Estimates from a network trained on simulations for real and hypothetical materials (not first-principles results).

With ML-DFT (r2SCAN), we obtain for Tl₅PaO₅ [C2/c, No. 15] a predicted minimum vertical gap between the valence and conduction bands of 1.79 eV. With ML-DFT (r2SCAN), we obtain for Sr₂NbGa₇ [P4̄m2, No. 115] a ρλ along the worst axis of 73 ×10⁻¹⁶ Ω m². With ML-DFT (r2SCAN), we obtain for HfMn3PdPt [R-3] an interband imaginary permittivity ε″ at 1.25 eV of 32.4. Calculations on Y₃Ti₆In₅GaCu₁₁ [P3̄1m, No. 162] with ML-DFT (r2SCAN) yield an interband imaginary permittivity ε″ at 1 eV of 35.0. With ML-DFT (r2SCAN), we obtain for lithium pertechnetate (LiTcO₄) [Cmcm, No. 63] a B/G ratio of 1.45. With ML-DFT (r2SCAN), we obtain for In₄CoPd₃Rh₂₄ [C2/m, No. 12] a volume per atom of 14.5 Å^3/atom. With ML-DFT (r2SCAN), we obtain for Nb₁₄PdPt [Cmmm, No. 65] a Re(ε) at 633 nm of -11.6. With ML-r2SCAN+rVV10, we obtain for the BeSe (110) (F4̄3m)/VH₂ (111) (Fm3̄m) interface, fit 4 a shortest distance across the interface of 1.57 angstrom. Calculations on PaNiV₂O₈ [P3̄m1, No. 164] with ML-r2SCAN+U yield a DFT+SOC formation energy of -2.63 eV per atom. With ML-DFT (r2SCAN), we obtain for VGeSb [P4/nmm] a first (lowest) plasmon energy of 18.6 eV. With ML-DFT (r2SCAN), we obtain for ScAl(BO₃)₂ [C2, No. 5] (temperature: 300 K) a frequency at which the normalised accumulated lattice thermal conductivity reaches 90% of 286 cm^-1. With ML-DFT (r2SCAN), we obtain for Ca5HfMgZn3Pd4 [P3m1] a ρλ along the worst axis of 33.5 ×10⁻¹⁶ Ω m².